Machine-learning estimates for materials that may not exist

Sr3Rh4As4 (I-43m); ML-r2SCAN; total density of states (TDOS) at EF: 0.43 per eV per atom